Properties predicted by machine learning for materials that may not exist (not calculations).

Task: estimate the ML-r²SCAN+rVV10 result for CaSr$_3$Sb$_2$S (space group Immm).
Answer: bulk modulus 40.4 GPa

Q: What does ML-r²SCAN+rVV10 give for the (010) surface of CsCaBr3 (space group Pnma) (from the bulk band edges)?
A: The ionization energy is 6.68 eV.

Q: What does ML-r²SCAN with HSE06 band edges give for a neodymium substitutional on strontium (Nd$_\text{Sr}$) in MoSr$_3$N$_4$ (space group Pmn2$_1$) (Δμ at the growth limit of lowest defect ΔH$_f$) (remark: further charges may be stable)?
A: The formation energy with Fermi level in mid gap is -0.18 eV.

Q: What does ML-r²SCAN+rVV10 with HSE06 band edges give for an orthorhombic K$_2$PtS$_2$(011)/ReO3-type ScF$_3$(100) stack?
A: The valence offset (film less substrate) is 6.49 eV.

Q: What does ML-r²SCAN+U and HSE06 give for FeScTa$_2$O$_8$ (space group I$\bar{4}$m2)?
A: The static dielectric constant is 62.1.

Task: estimate the ML-r²SCAN+rVV10 result for Zn(0001) in contact with LiYF$_4$(112) (remark: this method failed a lab check).
Answer: work of separation 0.31 J/m²

Q: What does ML-r²SCAN with HSE06's shift give for a-Na$_{0.79}$Ba$_{0.21}$O$_{0.605}$ (remark: a learned potential made the glass; this method failed a lab check)?
A: The predicted Tauc gap is 3.05 eV.

Q: What does ML-DFT (r2SCAN) give for Rb$_3$NbO$_9$As$_2$ (space group Pnma)?
A: The hole mass is 20.2 m_e.

Task: estimate the ML-DFT (r2SCAN) result for Ti$_3$Pr$_2$AcNO$_9$ (space group Pmc2$_1$).
Answer: formation energy -3.40 eV/atom

Q: What does ML-DFT (PBEsol) give for Sn$_7$GeTe$_{21}$P$_3$ (space group Pm$\bar{3}$n)?
A: The predicted band gap is 0.00 eV.

Task: estimate the ML-r²SCAN+rVV10 result for SnTl$_4$S$_4$ (space group Cc).
Answer: mean electron effective mass 0.71 m_e

Task: estimate the ML-DFT (r2SCAN) result for PbCr in contact with a-HfO$_2$ (remark: a learned potential made the glass; this method failed a lab check).
Answer: effective work function 4.15 eV